Approximate values: calculated results with some random noise added.

For a system consisting of the Si0.5Ge0.5/Si(001) heterostructure with an interfacial Ge or Si atom replaced by Be (1.69·10¹⁴ at./cm²) (remark: the alloy is an ordered stand-in), the approximate r²SCAN impurity energy in bulk Si0.5Ge0.5 relative to bulk silicon is -0.65 eV.
If approximate r²SCAN is used for Be_Ge or Be_Si at the Ge/Si(111) interface (1.95·10¹⁴ at./cm²), the resulting impurity energy in bulk germanium relative to bulk silicon is -1.3 eV.
Estimated impurity energy in bulk Si0.5Ge0.5 relative to bulk silicon for the Cu interstitial at the interface between Si0.5Ge0.5 and the Si(110) substrate (1.19·10¹⁴ at./cm²) (remark: the alloy is an ordered stand-in) (approximate HSE): 0.23 eV.
As for the Cu interstitial at the interface between GaP and the Si(001) substrate (1.69·10¹⁴ at./cm²), the impurity energy in bulk GaP relative to bulk silicon with approximate r²SCAN comes out at about 0.73 eV.
For the O-on-As substitutional defect at the interface of In0.5Al0.5As on (001)-oriented In0.5Ga0.5As (1.44·10¹⁴ at./cm²), the approximate HSE impurity energy difference (In0.5Al0.5As bulk minus In0.5Ga0.5As bulk) is about -1.0 eV.
This section concerns Si incorporated on Al or Ga sites at the Al0.25Ga0.75As/GaAs(001) heterojunction interface (1.56·10¹⁴ at./cm²), whose impurity energy difference (Al0.25Ga0.75As bulk minus GaAs bulk) in approximate r²SCAN is about -0.01 eV.
Our approximate r²SCAN estimate of the E(solute in Ge) − E(solute in Si0.25Ge0.75) for O in an interfacial interstitial site of the Ge-on-Si0.25Ge0.75(001) heterostructure (1.59·10¹⁴ at./cm²) (remark: the alloy is an ordered stand-in) is 1.86 eV.
Result for an interstitial fluorine atom at the interface of In0.5Ga0.5As grown on (001)-oriented InP (1.43·10¹⁴ at./cm²), approximate r²SCAN level, impurity energy difference (In0.5Ga0.5As bulk minus InP bulk): about -0.09 eV.
For a system consisting of Na in an interfacial interstitial site of the Si-on-Si0.75Ge0.25(001) heterostructure (1.66·10¹⁴ at./cm²) (remark: the alloy is an ordered stand-in), the approximate HSE E(solute in Si) − E(solute in Si0.75Ge0.25) is 0.19 eV.
Entry for F as an interstitial at the interface of Ge on Si(001) (1.69×10¹⁴ per cm²): approximate HSE impurity energy in bulk germanium relative to bulk silicon = about 0.1 eV.
Modelling the Si0.5Ge0.5/Si(110) heterostructure with an interfacial Ge or Si atom replaced by Te (1.19·10¹⁴ at./cm²) (remark: the alloy is an ordered stand-in) with approximate HSE, one finds that the impurity energy in bulk Si0.5Ge0.5 relative to bulk silicon is -0.14 eV.
The short answer is that the approximate HSE impurity energy in bulk Si0.5Ge0.5 relative to bulk silicon for the Si0.5Ge0.5/Si(001) heterostructure with an interfacial Ge or Si atom replaced by Ga (1.69·10¹⁴ at./cm²) (remark: the alloy is an ordered stand-in) is -0.39 eV.
The E(solute in Ge) − E(solute in Si0.25Ge0.75) for Ge on (001)-oriented Si0.25Ge0.75 with Bi occupying Ge or Si lattice sites at the interface (1.59·10¹⁴ at./cm²) (remark: the alloy is an ordered stand-in), according to approximate HSE, is 0.0 eV.
